Machine-learning estimates for possibly hypothetical materials (not simulated directly):

Compound  Space group  Method  Compression modulus [GPa]
Ba2Ir2Si  P4/mbm  ML-r2SCAN+rVV10  70
Ca2TiO4  Fd-3m  ML-r2SCAN+U  129